{"formula": "Co8NiP7Pd7Si", "sg": "Cmcm", "xc": "ML-r²SCAN", "G [GPa]": 69}